# Machine-learning estimates for possibly hypothetical materials

According to ML-r2SCAN, quasi-harmonic to first order, Zr2Sc4Sb3Au3 (space group P63/mmc) has a mean linear thermal expansion at 300 K by r2SCAN of 11.7 10⁻⁶/K.
At the ML-r2SCAN, quasi-harmonic to first order level, Ba4PdRh2 (space group I4/mmm) shows a mean linear thermal expansion at 300 K by r2SCAN of 15.3 10⁻⁶/K.
At the ML-r2SCAN, quasi-harmonic to first order level, Mo2GeO6 (space group P42/mnm) shows a mean linear thermal expansion at 300 K by r2SCAN of 4.4 10⁻⁶/K.
According to ML-r2SCAN, Ca5Ga4N4P3 (space group P-43m) has a mean linear thermal expansion at 300 K of 11.3 ppm/K.